Properties predicted by machine learning for possibly hypothetical materials (not calculations).

ML-HSE06 + SOC run on interface of Cd0.8125Zn0.1875Se with Ga0.625Al0.375P grown on InP(001) (remark: this method failed a lab check) finished: valence band offset Ev(Zn0.1875Cd0.8125Se) − Ev(Al0.375Ga0.625P) = -0.49 eV